Compound & Method & Remark & Young's modulus E [GPa] \\
\hline
non-crystalline HfZnO$_{x}$N$_{y}$ (Hf:Zn = 94:6, O:N = 51:49) & ML-r2SCAN+rVV10 & a learned potential made the glass & 163 \\
amorphous As34Si14Se20Te32 & ML-r2SCAN+rVV10 & a learned potential made the glass & 17.2 \\
non-crystalline Sc$_{0.4}$Pb$_{0.36}$Zr$_{0.24}$O$_{1.44}$ & ML-r2SCAN+rVV10 & a learned potential made the glass & 72 \\
non-crystalline Ta$_{0.48}$Si$_{0.38}$Ti$_{0.14}$O$_{2.24}$ & ML-r2SCAN+rVV10 & a learned potential made the glass & 78 \\
non-crystalline Sn$_{0.59}$Ga$_{0.23}$Si$_{0.13}$W$_{0.05}$O$_{1.935}$ & ML-r2SCAN+rVV10 & a learned potential made the glass & 112 \\
non-crystalline As$_{58}$S$_{29}$Se$_{13}$ & ML-r2SCAN+rVV10 & a learned potential made the glass & 17.4 \\
amorphous Ta46B27Si27 oxide & ML-r2SCAN+rVV10 & a learned potential made the glass & 67 \\
non-crystalline Sb$_{40}$Se$_{33}$Te$_{27}$ & ML-r2SCAN+rVV10 & a learned potential made the glass & 20.1 \\
non-crystalline Hf$_{0.69}$In$_{0.16}$Y$_{0.09}$Si$_{0.06}$O$_{1.875}$ & ML-r2SCAN+rVV10 & a learned potential made the glass & 134 \\
non-crystalline SiYAlO$_{x}$N$_{y}$ (Si:Y:Al = 74:21:5, O:N = 53:47) & ML-r2SCAN+rVV10 & a learned potential made the glass & 141 \\
amorphous Zn47W32Ga21 oxide & ML-r2SCAN+rVV10 & a learned potential made the glass & 58 \\
amorphous Zr60Y40 oxynitride with 28% N & ML-r2SCAN+rVV10 & a learned potential made the glass & 129 \\